Rough figures, taken from calculations and perturbed at random.

Based on approximate r2SCAN+rVV10, the interfacial work of separation for a CuAl(11-2)/HfSiO4(101) stack (remark: this method failed a lab check: work of separation) is estimated at about 1.63 J m⁻².
Approximate HSE06 puts the pairing energy for neutral defects (energy cost of separating the pair) for a carbon interstitial adjacent to a gallium-for-silicon substitution (C_{i}–Ga_{Si}) in 4H-SiC (P63mc, hexagonal) at about 2.54 eV.
The approximate r²SCAN data give the energy of segregation to the interface from within Si0.5Ge0.5 for Cl as an interstitial at the interface of Si0.5Ge0.5 on Si(001) (0.84×10¹⁴ per cm²) (remark: the alloy is an ordered stand-in) as -0.03 eV.
Here the E_seg (bulk → site) for sample 17 of the contact of amorphous Ti0.50Si0.50 on silicon with Si replaced by Sb at plane 4, site 1 (4 Si neighbours) is given by approximate r2SCAN (VASP, relaxed) as -0.4 eV.
Modelling a silicon-vacancy complex (VC–SiC) in cubic diamond (C) with approximate HSE06, one finds that the (−1/−2) double acceptor level below the conduction band is 2.6 eV.
If you need the interfacial work of separation for Pm-3m TmMg(100) on C2/c NdB3O6(10-1) (remark: this method failed a lab check: work of separation), approximate r2SCAN+rVV10 gives about 1.56 J m⁻².
If you need the minimum computed energy of the pair at 4.41 Å relative to the pair at its shortest separation (total charge 0) for a silicon-for-germanium substitution adjacent to a silicon-for-germanium substitution (SiGe–SiGe) in rutile GeO2, approximate r²SCAN gives about -0.04 eV.
Checked the approximate HSE06 with spin–orbit coupling E_seg (bulk → site) for sample 26 of the contact of amorphous Ti0.50Si0.50 on silicon with Si replaced by P at plane 3, site 4 (4 Si neighbours) and got about -0.12 eV.
For boron replacing germanium or silicon at the interface between the Ge layer and the Si0.25Ge0.75(001) substrate (0.79×10¹⁴ per cm²) (remark: the alloy is an ordered stand-in), we find the approximate r²SCAN segregation energy from bulk Ge to be about -0.02 eV.
Turning to Ar migration by the interstitial mechanism in HfZrO4 (Pc, ordered ferroelectric, charge 0) (remark: r2SCAN's barrier changed by -0.35 eV from the smaller supercell to the larger, so it may not be converged in the cell's size), the approximate r²SCAN migration barrier along [0 0 1] amounts to 1.74 eV.
In the approximate HSE06 description of a fluorine-for-oxygen substitution adjacent to a carbon-for-oxygen substitution (FO–CO) in monoclinic ZrO2 (P21/c, monoclinic) (remark: C_O–F_O(+7) may not be converged; C_O(+6) may not be converged), the pairing energy for (C_{O}-F_{O})^{+7} formed from C_{O}^{+6} + F_{O}^{+1} (energy cost of separating the pair) is -0.36 eV.
Based on approximate r2SCAN+rVV10 with HSE06 band edges, the ΔEv (WSe2 relative to Mo0.5W0.5S2) for the W0.5Mo0.5S2/WSe2 vdW heterojunction (remark: this method failed a lab check: barrier for holes) is estimated at 0.80 eV.
The short answer is that the approximate r²SCAN highest transition-state energy among solute hops for vacancy-mediated beryllium diffusion on the zinc sublattice in zinc-blende ZnSe (F-43m, cubic, -2 charge state) is about 1.07 eV.
With approximate r2SCAN with HSE06 band edges, the n-type Schottky barrier for VH2 on Si(111) (remark: this method failed its lab check) is about 0.3 eV.
